Machine-learning estimates, not calculations

Within ML-estimated hybrid DFT (HSE06), the barium–vacancy pair moving on the hafnium sublattice in polar orthorhombic HfO2 (#29) (net charge -6) is found to have a migration barrier of 2.96 eV.